Rough figures, taken from calculations and perturbed at random

crystal, symmetry, system, method, remark, result
monoclinic ZrO2, -, substitutional Cl on the O site paired with one F atom in an interstitial position at nearest-neighbour distance, approximate HSE06, F_i can rearrange into a lower defect, binding energy associated with Cl_O(0) + F_i(-1) → Cl_O–F_i(-1) 1.02 eV
4H-SiC, -, 1NN complex of one P atom in place of a host C atom with a single N atom replacing C, approximate HSE06, -, fixed-charge binding energy for N_C(+1) + P_C(+1) + e⁻ → N_C–P_C(+1) 0.12 eV
zinc-blende GaAs, -, complex of silicon on the gallium site and interstitial hydrogen, approximate HSE06, -, energy released by the reaction Si_Ga(+1) + H_i(+1) → Si_Ga–H_i(+2) -0.35 eV
C, Fd-3m, S on C's site next to Sn on C's site, approximate HSE06, S_C–Sn_C(0) has rearranged away from the named sites; the host may rearrange around S_C–Sn_C(0); S_C–Sn_C(0) may not be converged, +1/0 level relative to the VBM 2.69 eV
bixbyite In2O3, -, Hf on the In sublattice as a nearest neighbour of an extra O atom between lattice sites, approximate HSE06, -, binding energy (positive if they attract) (Hf_In(+1) + O_i(+1) → Hf_In–O_i(+2)) -0.2 eV
α-quartz SiO2, -, single Ge atom replacing Si and Al substituting for Si on neighbouring sites, approximate HSE06, -, energy gain upon Al_Si(-1) + Ge_Si(0) → Al_Si–Ge_Si(-1) -0.24 eV
SnO2, P42/mnm, "aluminum hopping via vacancies, rutile, on Sn's site, paired with a vacancy of Sn, charge -5", approximate HSE06, "The guest and the vacancy have formal charges of one sign, so they may repel, and be kept together only by the definition", diffusion barrier (in all three dimensions) 2.12 eV
zinc-blende SiGe, F-43m, "P_Si-Sb_Si complex, an ordered alloy", approximate HSE06, P_Si(+1) can rearrange into a lower defect, "complex binding energy, P_Si(+1) + Sb_Si(+1) → P_Si–Sb_Si(+2) -0.75 eV"
α-Al2O3, -, nearest-neighbour pair of one F atom in place of a host O atom and F on the O sublattice, approximate HSE06, -, binding energy when E_F lies at mid-gap -0.38 eV
baddeleyite-type HfO2, -, S_O-Li_i pair, approximate HSE06, S_O–Li_i(+5) may not be converged; a level of S_O–Li_i may be missing, energy released by the reaction S_O(+4) + Li_i(+1) → S_O–Li_i(+5) -1.03 eV
rutile GeO2, -, N_O-Si_Ge complex, approximate HSE06, -, neutral-state association energy -0.07 eV
wurtzite AlN, P63mc, "complex of an extra, interstitial N atom and an extra, interstitial N atom", approximate HSE06, -, defect-pair binding energy for N_i(+1) + N_i(+1) → N_i–N_i(+2) 1.67 eV
Si2N2O, Cmc21, B_Si-V_O complex, approximate HSE06, -, complex binding energy for total charge -1 -0.2 eV
zinc-blende GaSb, F-43m, vacant Ga site next to a missing Sb atom, approximate HSE06, v_Sb can rearrange into a lower defect, binding energy (positive if they attract) (v_Ga(-3) + v_Sb(+1) → v_Ga–v_Sb(-2)) 1.21 eV
La2O3, P-3m1, "interstitial P diffusion, hexagonal, charge +5", approximate r2SCAN, "The lowest form's or the saddle's largest moves, in the smaller cell and then in HSE06, add up to over 0.8 Å, so HSE06's value is less sure", migration barrier (within the (0 0 1) plane) 2.44 eV
HfZrO4, Pc, "Si_Hf-Sr_Hf pair, an ordered alloy", approximate HSE06, the host may rearrange around Si_Hf–Sr_Hf(0), transition level below conduction band (0/-2) 3.76 eV